ML estimates (not calculations).

ML-r²SCAN run on Sc17ZrY in R3m finished: free-carrier plasma frequency = 1.65 eV
ML-r²SCAN run on Al2PtCaSi in I4mm finished: free-carrier plasma frequency = 4.85 eV
ML-r2SCAN+rVV10 run on Ga2SbAs3 in Cm finished: free-carrier plasma frequency = 1.34 eV
ML-r²SCAN run on YHf4P2Pd11Au8 in Aea2 finished: free-carrier plasma frequency = 3.01 eV